Learned estimates of DFT results for materials that may not exist (not first-principles results).

rhombohedral Bi2Se2O (R-3m) was studied in ML-r²SCAN+rVV10 and r²SCAN, where its electron polaron binding energy equals 17 meV.

monoclinic LaAg3P2S8 (C2/c) was studied in ML-r²SCAN+rVV10 and r²SCAN, where its electron polaron binding energy equals 48 meV.

Within ML-r2SCAN, orthorhombic Ca5S3O14 (Cmce) is found to have an electron polaron binding energy of 193 meV.

SnOS (I4/mmm) was studied in ML-r²SCAN+rVV10 and r²SCAN, where its electron polaron binding energy equals 37 meV.

tetragonal RbGaTe2 (I4/mcm) was studied in ML-r²SCAN+rVV10 and r²SCAN, where its electron polaron binding energy equals 14 meV.

Within ML-r2SCAN, Fr2BaP2O6 (Imma) is found to have an electron polaron binding energy of 130 meV.

Within ML-r2SCAN, orthorhombic Y2TiNb4O15 (Pnma) is found to have an electron polaron binding energy of 306 meV.

Within ML-r2SCAN, AgZn2(BO3)Br2 (R32) is found to have an electron polaron binding energy of 82 meV.